Estimated by a model fitted to DFT

ML-predicted HSE06 run on monoclinic HfO2, As_O-Zr_Hf complex (remark: shallow levels aren't counted) finished: energy of the +2/+1 transition above the valence band top = 2.18 eV
estimated HSE06 run on diamond, complex of Al at a C site and Cl at a C site (remark: shallow levels aren't counted) finished: transition level above valence band (+1/0) = 3.17 eV
surrogate r²SCAN run on SiC (F-43m), vanadium migration by the vacancy mechanism, 3C, on C's site, paired with a vacancy of C, charge -2 finished: migration barrier = 4.4 eV
estimated HSE06 run on monoclinic ZrO2, Co interstitial paired with an extra F atom between lattice sites at nearest-neighbour distance finished: charge-conserving binding energy for Co_i(+2) + F_i(0) → Co_i–F_i(+2) = 0.75 eV
estimated r2SCAN run on GeO2 (P42/mnm), S(i), q = +2, rutile finished: energy barrier for diffusion (excluding formation) = 1.47 eV
estimated HSE06 run on β-Si3N4, complex of one As atom in place of a host Si atom and the V_Si defect at nearest-neighbour separation finished: reaction energy gain for As_Si(+1) + v_Si(-3) → As_Si–v_Si(-2) = 2.19 eV
estimated HSE06 run on alpha-quartz SiO2, interstitial potassium paired with a potassium atom at an interstitial site (remark: shallow levels aren't counted) finished: +2/0 thermodynamic level (from VBM) = 5.05 eV
ML-estimated HSE06 run on InGaZnO4 (P2/m), nearest-neighbour pair of B at a site normally held by In and Re at a site normally held by Zn, an ordered alloy (remark: shallow levels aren't counted) finished: ε(+3/+2) referenced to the valence band edge = 1.8 eV